Approximate values from a learned model (not simulated directly):

Q: What does ML-r²SCAN give for HoTaO4 (C2/c)?
A: The energy separation between the two highest valence bands is 0.158 eV.